{"formula": "Sr3SnV12O32", "sg": "Cm", "xc": "ML-r2SCAN+U", "ΔE_f [eV per atom]": -2.54}
{"formula": "Y3HfAg3PdO9", "sg": "P2_1/c", "xc": "ML-r²SCAN", "ΔE_f [eV per atom]": -2.47}
{"formula": "K7BaSbTe3", "sg": "Immm", "xc": "ML-r2SCAN+rVV10", "ΔE_f [eV per atom]": -1.14}
{"formula": "Na4MnSb2Se6", "sg": "P2_1/c", "xc": "ML-r²SCAN", "ΔE_f [eV per atom]": -0.91}